Surrogate-model predictions

estimated r²SCAN+rVV10 gives Pca21 ZrO2(110) on I-42m NiSi3P4(102) a work of separation (WoS) of 1.9 J/m².

estimated r²SCAN+rVV10 predicts that a film of cubic TaIr3(110) on cubic Ca(100) has a work of separation (WoS) of 3.14 J/m².

estimated r²SCAN+rVV10 gives P6/mmm HfB2(10-11) on I-4 Ni3P(101) a work of separation (WoS) of 4.02 J/m².

estimated r²SCAN+rVV10 gives R-3m B13C2(01-12) on Pnma NiSi(001) a work of separation (WoS) of 3.91 J/m².

estimated r²SCAN+rVV10 gives a film of perovskite Ti3AlC(100) on orthorhombic BaH2(001) (remark: this method failed a lab check: work of separation) a work of separation (WoS) of 1.41 J/m².

estimated r²SCAN+rVV10 gives a film of WC-type MoP(10-11) on cubic RhSi(100) a work of separation (WoS) of 3.05 J/m².

estimated r²SCAN+rVV10 predicts that a film of rhombohedral PdCoO2(0001) on kagome CoSn(20-21) has a work of separation (WoS) of 4.02 J/m².

estimated r²SCAN+rVV10 gives a film of hexagonal Ho(0001) on orthorhombic YSi(001) a work of separation (WoS) of 2.3 J/m².

estimated r²SCAN+rVV10 predicts that a film of bcc Mo(111) on cubic Pd13Te3(111) has a work of separation (WoS) of 4.78 J/m².

estimated r²SCAN+rVV10 predicts that a film of rhombohedral Sb(01-15) on rhombohedral Bi2Te2Se(0001) (remark: this method failed a lab check: work of separation) has a work of separation (WoS) of 0.24 J/m².

estimated r²SCAN+rVV10 gives a film of orthorhombic Pd3S(001) on η′-Cu6Sn5(001) a work of separation (WoS) of 2.65 J/m².

estimated r²SCAN+rVV10 gives a film of hexagonal ScB2(0001) on monoclinic Pt3Si(11-1) a work of separation (WoS) of 4.96 J/m².

estimated r²SCAN+rVV10 gives Pm-3m HoTl(100) on I4/mcm W5Si3(110) a work of separation (WoS) of 3.55 J/m².

estimated r²SCAN+rVV10 predicts that a film of hexagonal Ti2AlC(0001) on B2 ErMg(110) has a work of separation (WoS) of 2.99 J/m².

estimated r²SCAN+rVV10 gives a film of orthorhombic NbB(001) on cubic Fe(100) a work of separation (WoS) of 4.09 J/m².

estimated r²SCAN+rVV10 predicts that P6/mmm NdGa2(10-12) on I-42d CdSnP2(110) (remark: this method failed a lab check: work of separation) has a work of separation (WoS) of 1.88 J/m².